According to ML-r2SCAN+rVV10, NiAl(110) on Na2O(111) (antifluorite structure) has a spacing of 3.0 Å. At the ML-r2SCAN level, BiAu3Al2 [Cmcm] shows a Poisson ratio of 0.38.